Machine-learning estimates, not calculations

1. Cmcm CaTi2O4(001) on Immm Li2PdO2(001): estimated r²SCAN+rVV10 (remark: this method failed a lab check: work of separation) work of separation W_sep 2 J m-2
2. rhombohedral PdCoO2(01-15)/cubic beryllium sulfide (100) interface: estimated r²SCAN+rVV10 (remark: this method failed a lab check: work of separation) work of separation W_sep 2.1 J m-2
3. monoclinic Ni3Sn4(100)/cubic praseodymium nitride (100) interface: estimated r²SCAN+rVV10 (remark: this method failed a lab check: work of separation) work of separation W_sep 2.1 J m-2
4. orthorhombic copper germanium telluride (101)/hexagonal palladium silicide (10-10) interface: estimated r²SCAN+rVV10 work of separation W_sep 1.8 J m-2
5. monoclinic cobalt monogermanide (001)/hexagonal terbium(10-10) interface: estimated r²SCAN+rVV10 work of separation W_sep 3.9 J m-2
6. rhombohedral calcium carbonate (0001)/layered lithium niobite (0001) interface: estimated r²SCAN+rVV10 work of separation W_sep 0.7 J m-2
7. MnP-structured nickel monosilicide (011)/zirconium(0001) interface: estimated r²SCAN+rVV10 (remark: this method has passed no lab check, and failed one on pairs that react) work of separation W_sep 4.2 J m-2
8. orthorhombic Ag3Sn(001)/orthorhombic magnesium orthosilicate (100) interface: estimated r²SCAN+rVV10 (remark: this method failed a lab check: work of separation) work of separation W_sep 0.9 J m-2
9. B-ended aluminium diboride-structured tantalum diboride (0001)/Al3Sc(111) interface: estimated r²SCAN+rVV10 (remark: this method has passed no lab check, and failed one on pairs that react) work of separation W_sep 2.8 J m-2
10. hexagonal palladium silicide (0001)/hexagonal strontium(0001) interface: estimated r²SCAN+rVV10 work of separation W_sep 2.1 J m-2
11. trigonal tantalum hemicarbide (0001)/indium monoselenide (0001) (P6_3/mmc) interface: estimated r²SCAN+rVV10 (remark: this method failed a lab check: work of separation) work of separation W_sep 2 J m-2
12. cubic LaPb3(111)/fluorite-type PtIn2(111) interface: estimated r²SCAN+rVV10 work of separation W_sep 1.3 J m-2
13. orthorhombic BaPd(010)/rhombohedral Ca2PI(10-14) interface: estimated r²SCAN+rVV10 (remark: this method failed a lab check: work of separation) work of separation W_sep 0.7 J m-2
14. cubic iridium(100)/cubic LaNi2(111) interface: estimated r²SCAN+rVV10 work of separation W_sep 4.1 J m-2
15. Cmcm AgCuS(001) on Fm-3m Li2Te(111): estimated r²SCAN+rVV10 work of separation W_sep 0.6 J m-2
16. cubic tantalum nitride (100)/monoclinic lanthanum tantalate (001) interface: estimated r²SCAN+rVV10 (remark: this method failed a lab check: work of separation) work of separation W_sep 1.1 J m-2
17. Pnma LaLuO3(001) on Pm-3m ScF3(110): estimated r²SCAN+rVV10 work of separation W_sep 2 J m-2
18. AlB2-type ytterbium disilicide (11-20)/monoclinic hafnium oxide (11-1) interface: estimated r²SCAN+rVV10 (remark: this method failed a lab check: work of separation) work of separation W_sep 1.1 J m-2
19. antifluorite-structured lithium oxide (110)/palladium(001) interface: estimated r²SCAN+rVV10 (remark: this method failed a lab check: a work of adhesion's change between two substrates) work of separation W_sep 1.4 J m-2
20. trigonal tantalum hemicarbide (01-11)/foordite tin niobate (100) interface: estimated r²SCAN+rVV10 (remark: this method failed a lab check: work of separation) work of separation W_sep 1.3 J m-2
21. tetragonal SrTiN2(001)/orthorhombic antiperovskite Ba3GeO(010) interface: estimated r²SCAN+rVV10 work of separation W_sep 0.6 J m-2
22. NiAs-type rhodium monotelluride (10-10)/orthorhombic SrSn(010) interface: estimated r²SCAN+rVV10 work of separation W_sep 1 J m-2
23. monoclinic tantalum diantimonide (10-1)/wurtzite-derived Mg2PN3(100) interface: estimated r²SCAN+rVV10 (remark: this method failed a lab check: work of separation) work of separation W_sep 0.6 J m-2
24. orthorhombic cobalt digermanide (110)/rutile cobalt(II) fluoride (101) interface: estimated r²SCAN+rVV10 (remark: this method failed a lab check: work of separation) work of separation W_sep 0.8 J m-2